Surrogate-model predictions

When Nb₃Pt(110) (Pm3̄n) grown on CdP₂(100) (Pna2₁) is calculated with ML-predicted r²SCAN+rVV10 (remark: this method failed a lab check: work of separation), the work of separation is 2.4 J/m².

We ran ML-predicted r²SCAN+rVV10 on Pd₅B₂(100) (C2/c) grown on W₅Si₃(101) (I4/mcm) and found that its work of separation is 4 J/m².

We ran ML-predicted r²SCAN+rVV10 on P6/mmm LaGa2(10-11) on Fm-3m TaC(100) and found that its work of separation is 1.6 J/m².

When Im-3m W(111) on P63/mcm Zr5Ge3(0001) is calculated with ML-predicted r²SCAN+rVV10, the work of separation is 5.1 J/m².

When TbAs(100) (Fm3̄m) grown on CrB(010) (Cmcm) is calculated with ML-predicted r²SCAN+rVV10, the work of separation is 3.1 J/m².

When PtP₂(110) (Pa3̄) grown on MgAl₂O₄(110) (Fd3̄m) is calculated with ML-predicted r²SCAN+rVV10, the work of separation is 1.4 J/m².

When Nb₅Te₄(110) (I4/m) grown on Ba₃SiO₅(001) (I4/mcm) is calculated with ML-predicted r²SCAN+rVV10 (remark: this method failed a lab check: work of separation), the work of separation is 1 J/m².

When P63mc ZnO(0001)B on F-43m BP(111)B is calculated with ML-predicted r²SCAN+rVV10, the work of separation is 2.1 J/m².

When Ni₂Ge(001) (Pnma) grown on YZn(100) (Pm3̄m) is calculated with ML-predicted r²SCAN+rVV10, the work of separation is 3.6 J/m².

We ran ML-predicted r²SCAN+rVV10 on BaMg₂Sb₂(0001) (P3̄m1) grown on ZnSe(111)B (F4̄3m) and found that its work of separation is 1.2 J/m².

We ran ML-predicted r²SCAN+rVV10 on NiB(111) (Cmcm) grown on RhTe(101̄0) (P6₃/mmc) and found that its work of separation is 0.8 J/m².

We ran ML-predicted r²SCAN+rVV10 on TiN(001)/diamond-structured C(110) (remark: this method failed its lab check) and found that its work of separation is 2.8 J/m².